Estimated by a model fitted to DFT

The C interstitial adjacent to Be replacing Hf (C<sub>i</sub>–Be<sub>Hf</sub>) in baddeleyite-type hafnium oxide was studied in surrogate HSE06 hybrid DFT (remark: shallow levels aren't counted), where its (0/-) acceptor level above the valence band equals 3.88 eV.